Estimated by a model fitted to DFT

Compound  Method  Remark  Work of separation [J/m²]
Pm-3m TiIr3(111) deposited on R-3m HgIn(10-14)  ML-predicted r2SCAN+rVV10  -  2.58
R-3m Bi4Se3(0001) on Pm-3m VIr3(100)  ML-predicted r2SCAN+rVV10  -  2.63
Pbcn Mo2C(010) deposited on Pmmn Cu3Ge(100)  ML-predicted r2SCAN+rVV10  -  3.54
P-6m2 NbN(10-11) deposited on P-3m1 BaMg2P2(0001)  ML-predicted r2SCAN+rVV10  this method failed a lab check: work of separation  2.25
P63/mmc Ru2B3(10-10) deposited on F-43m ScPtSb(110)  ML-predicted r2SCAN+rVV10  this method failed a lab check: work of separation  2.67
Pm-3m YbIn(110) deposited on Ibam V6Si5(011)  ML-predicted r2SCAN+rVV10  -  2.26
Im-3m W(100) deposited on Fm-3m ErSb(100)  ML-predicted r2SCAN+rVV10  -  3.47
Fm-3m LaTe(100) deposited on I41/a BaAu2O4(112)  ML-predicted r2SCAN+rVV10  this method failed a lab check: work of separation  3.89
Fm-3m CoSi2(110) deposited on P-4m2 InGaSb2(112) [zincblende (110)]  ML-predicted r2SCAN+rVV10  this method failed a lab check: work of separation  1.55
Cmcm NiB(010) deposited on C2/m Al2O3(100)  ML-predicted r2SCAN+rVV10  this method failed a lab check: work of separation  0.85
P6/mmm NdGa2(10-12) deposited on Fm-3m Au(100)  ML-predicted r2SCAN+rVV10  -  2.72
Fd-3m Bi2Ir2O7(110) deposited on Pnma YCrO3(100)  ML-predicted r2SCAN+rVV10  this method failed a lab check: work of separation  1.68
I-42d CuInTe2(001) deposited on F-43m TbNiSb(100)  ML-predicted r2SCAN+rVV10  -  1.58
Pm-3n V3Si(100) deposited on P63/mmc Mg(0001)  ML-predicted r2SCAN+rVV10  -  2.16
Im-3m W(111) deposited on I4/mmm WSi2(110)  ML-predicted r2SCAN+rVV10  -  4.76
Pm-3n Nb3Au(111) deposited on R-3m Bi2Se3(0001)  ML-predicted r2SCAN+rVV10  this method failed a lab check: work of separation  2.81
P2/c GdTaO4(010) deposited on I-42d CaGeN2(110)  ML-predicted r2SCAN+rVV10  -  1.56
Fm-3m Ir2P(110) deposited on P63/mmc Pt2Si3(0001)  ML-predicted r2SCAN+rVV10  -  3.25
R-3m Ti8C5(01-12) deposited on P6/mmm TiB2(10-12)  ML-predicted r2SCAN+rVV10  -  4.24
Fm-3m TiN(100) deposited on Immm Sr2PdO3(101)  ML-predicted r2SCAN+rVV10  this method failed a lab check: work of separation  1.17
I4/mmm Mn2Au(001) deposited on I4/mmm PbF4(001)  ML-predicted r2SCAN+rVV10  this method failed a lab check: work of separation  4.72
Fm-3m Al(100) deposited on Pm-3m TbMg(100)  ML-predicted r2SCAN+rVV10  -  2.42
Ibam Ti6Ge5(010) deposited on R-3c LaAlO3(11-20)  ML-predicted r2SCAN+rVV10  this method failed a lab check: work of separation  2.38
Fm-3m Co2MnSi(111) deposited on Cmcm BaPd(111)  ML-predicted r2SCAN+rVV10  -  2.31